Machine-learning estimates, not calculations

Within ML-HSE06, carbon on the aluminum site adjacent to zinc on the aluminum site (CAl–ZnAl) in wurtzite AlN (space group P63mc) is found to have an association energy (energy released on pairing) for (C_Al–Zn_Al)^{-2} formed from C_Al^{-1} + Zn_Al^{-1} of -0.02 eV.

Within ML-predicted HSE06, Be on Si's site next to interstitial H in α-quartz SiO2 (space group P3221) is found to have an association energy (energy released on pairing) for EF = Ev + Eg/2 of 3.97 eV.

Gallium at a substitutional site adjacent to a hydrogen interstitial defect (Ga_C–H_i) in diamond (C) was studied in ML-predicted HSE06, where its association energy (energy released on pairing) for p-type limit, EF = Ev equals 1.56 eV.

Within estimated HSE06, potassium on the germanium site adjacent to a nickel interstitial defect (K_Ge–Ni_i) in argutite (GeO2) is found to have an association energy (energy released on pairing) for (K_Ge–Ni_i)^{-2} formed from K_Ge^{-3} + Ni_i^{+1} of 1.69 eV.

Within estimated HSE06, magnesium on the gallium site adjacent to a fluorine interstitial defect (Mg_Ga–F_i) in zinc blende GaAs (space group F-43m) is found to have an association energy (energy released on pairing) for (Mg_Ga–F_i)^{-2} formed from Mg_Ga^{-1} + F_i^{-1} of 0.01 eV.

Silicon on the gallium site adjacent to tantalum on the gallium site (SiGa–TaGa) in zinc blende GaP (space group F-43m) was studied in ML-estimated HSE06, where its association energy (energy released on pairing) for (Si_Ga–Ta_Ga)^{+1} formed from Si_Ga^{+1} + Ta_Ga^{0} equals 0.13 eV.

Within estimated HSE06, a hydrogen interstitial defect adjacent to a lithium interstitial defect (H_i–Li_i) in rutile (TiO2) is found to have an association energy (energy released on pairing) for (H_i–Li_i)^{+1} formed from H_i^{0} + Li_i^{+1} of -0.03 eV.

Beryllium on the hafnium site adjacent to tungsten on the hafnium site (BeHf–WHf) in ferroelectric orthorhombic HfO2 was studied in ML-HSE06, where its association energy (energy released on pairing) for (Be_Hf–W_Hf)^{-2} formed from Be_Hf^{-2} + W_Hf^{0} equals 0.19 eV.

Tellurium on the silicon site adjacent to an oxygen interstitial defect (Te_Si–O_i) in 4H-SiC was studied in estimated HSE06, where its association energy (energy released on pairing) for neutral pair from neutral constituents equals 1.9 eV.

Within ML-predicted HSE06, sodium on the zinc site adjacent to a sodium interstitial defect (Na_Zn–Na_i) in wurtzite ZnO (space group P63mc) is found to have an association energy (energy released on pairing) for (Na_Zn–Na_i)^{0} formed from Na_Zn^{-1} + Na_i^{+1} of 0.74 eV.

Within estimated HSE06, Sn on Al's site next to a vacancy of O in α-Al2O3 (space group R-3c) is found to have an association energy (energy released on pairing) for (Sn_Al–v_O)^{+3} formed from Sn_Al^{+1} + v_O^{+2} of -0.83 eV.

Within ML-HSE06, an oxygen vacancy defect adjacent to a potassium interstitial defect (v_O–K_i) in bixbyite In2O3 is found to have an association energy (energy released on pairing) for n-type limit, EF = Ec of -0.03 eV.

Within ML-HSE06, Te on Si's site next to interstitial Na in diamond cubic Si (space group Fd-3m) is found to have an association energy (energy released on pairing) for (Te_Si–Na_i)^{+2} formed from Te_Si^{+1} + Na_i^{+1} of -0.23 eV.

Within ML-predicted HSE06, phosphorus on the oxygen site adjacent to a gallium vacancy defect (PO–VGa) in monoclinic Ga2O3 is found to have an association energy (energy released on pairing) for neutral pair from neutral constituents of 5.71 eV.

Germanium on the copper site adjacent to titanium on the copper site (GeCu–TiCu) in Cu2O (space group Pn-3m) was studied in ML-estimated HSE06, where its association energy (energy released on pairing) for (Ge_Cu–Ti_Cu)^{0} formed from Ge_Cu^{0} + Ti_Cu^{0} equals 0.68 eV.

Tin on the gallium site adjacent to a lithium interstitial defect (Sn_Ga–Li_i) in hexagonal GaN was studied in estimated HSE06, where its association energy (energy released on pairing) for (Sn_Ga–Li_i)^{0} formed from Sn_Ga^{+1} + Li_i^{+1} + 2 e⁻ equals -0.13 eV.